Surrogate-model predictions

ML-estimated r²SCAN+rVV10 gives V6Si5(011) covered by Nb2AlC(10-10) a separation work of 2.8 J m⁻².
ML-estimated r²SCAN+rVV10 gives Mo2N(001) covered by YbIn(100) a separation work of 2.6 J m⁻².
ML-estimated r²SCAN+rVV10 gives TbAs(100) covered by ScSe(100) a separation work of 0.8 J m⁻².
ML-estimated r²SCAN+rVV10 gives PdTe2(0001) covered by NiSb(10-11) a separation work of 1.5 J m⁻².
ML-estimated r²SCAN+rVV10 predicts that Ti2N(110) covered by Ir(100) has a separation work of 6.1 J m⁻².
ML-estimated r²SCAN+rVV10 gives TaN(10−11) (ε-TaN structure) with a Sr(001) overlayer (remark: this method has passed no lab check, and failed one on pairs that react) an ideal work of separation (W_sep) of 1.9 J m⁻².
ML-estimated r²SCAN+rVV10 predicts that TiN(001) on B-ended HfB2(0001) (aluminium diboride structure) (remark: this method has passed no lab check, and failed one on pairs that react) has an ideal work of separation (W_sep) of 2.5 J m⁻².
ML-estimated r²SCAN+rVV10 gives P-3m1 Ba5Ta4O15(0001) on P63/mmc LiNbO2(0001) a separation work of 1.8 J m⁻².
ML-estimated r²SCAN+rVV10 predicts that Cu3Sn(100) covered by ZrTe2(0001) has a separation work of 0.6 J m⁻².
ML-estimated r²SCAN+rVV10 gives Ti8C5(01-12) covered by Ti3AlN(110) a separation work of 3.9 J m⁻².
ML-estimated r²SCAN+rVV10 gives NbP(103) covered by Pd3Te2(010) a separation work of 2.1 J m⁻².
ML-estimated r²SCAN+rVV10 predicts that K3OI(100) covered by BiOBr(001) has a separation work of 0.5 J m⁻².
ML-estimated r²SCAN+rVV10 predicts that P63/mmc Ta2AlC(0001) on Fm-3m PtSn2(111) has a separation work of 2.7 J m⁻².
ML-estimated r²SCAN+rVV10 predicts that LiI(100) covered by TiSe2(0001) (remark: this method failed a lab check: work of separation) has a separation work of 0.2 J m⁻².
ML-estimated r²SCAN+rVV10 gives CaNb2O6(100) covered by NiSi2(110) (remark: this method failed a lab check: work of separation) a separation work of 0.5 J m⁻².
ML-estimated r²SCAN+rVV10 gives InGaP2(112) [zincblende (110)] covered by Sr2Nb2O7(010) a separation work of 0.9 J m⁻².
ML-estimated r²SCAN+rVV10 gives Ta5N6(10-10) covered by LaCuO3(01-12) a separation work of 7.3 J m⁻².
ML-estimated r²SCAN+rVV10 predicts that Li(110) covered by PtSn2(110) has a separation work of 1.7 J m⁻².
ML-estimated r²SCAN+rVV10 gives Pm(0001) covered by PtSe2(0001) a separation work of 2.6 J m⁻².
ML-estimated r²SCAN+rVV10 predicts that CuSbS2(001) covered by NbPd3(001) (remark: this method failed a lab check: work of separation) has a separation work of 2.4 J m⁻².
ML-estimated r²SCAN+rVV10 gives SrMoO4(101) covered by Ca(100) (remark: this method failed a lab check: work of separation) a separation work of 0.9 J m⁻².
ML-estimated r²SCAN+rVV10 predicts that InGaO3(0001) covered by SrIn2O4(100) has a separation work of 2.3 J m⁻².
ML-estimated r²SCAN+rVV10 gives YB2(10-11) covered by Ta2Se3(10-1) a separation work of 1.2 J m⁻².
ML-estimated r²SCAN+rVV10 predicts that Fm-3m NaH(100) on C2/c BiVO4(010) has a separation work of 0.6 J m⁻².